Surrogate-model predictions

crystal  method  remark  work of separation [J/m^2]
film of Tc (0001) [P63/mmc] on Ir2Si (010) [Pnma]  ML-r²SCAN+rVV10  -  4.84
film of WC (10-10) [P-6m2] on CdCN2 (01-12) [R-3m]  ML-r²SCAN+rVV10  this method failed a lab check: work of separation  1.12
film of Li2O (111) [Fm-3m] on PtF4 (100) [Fdd2]  ML-r²SCAN+rVV10  -  1.37
film of Tl (0001) [P63/mmc] on YSi (111) [Cmcm]  ML-r²SCAN+rVV10  -  1.15
film of PtGe2 (101) [Pnnm] on ZrN (100) [Fm-3m]  ML-r²SCAN+rVV10  -  2.19
film of Co2FeAl (110) [Fm-3m] on NbAs2 (20-1) [C2/m]  ML-r²SCAN+rVV10  -  2.91
film of Ag3Sn (100) [Pmmn] on MgPd (110) [Pm-3m]  ML-r²SCAN+rVV10  -  2.14
film of LiOH (001) [P4/nmm] on K2HgO2 (001) [I4/mmm]  ML-r²SCAN+rVV10  -  0.42
film of V3B4 (001) [Immm] on CsAu (110) [Pm-3m]  ML-r²SCAN+rVV10  this method failed a lab check: work of separation  1.34
film of PdCu3 (110) [Pm-3m] on Pm (0001) [P63/mmc]  ML-r²SCAN+rVV10  -  3.35
film of TaB2 (0001) [P6/mmm] on SrMg2Bi2 (0001) [P-3m1]  ML-r²SCAN+rVV10  this method failed a lab check: work of separation  2.11
film of Cu (100) [Fm-3m] on SrIn2P2 (0001) [P63/mmc]  ML-r²SCAN+rVV10  this method failed a lab check: work of separation  2.23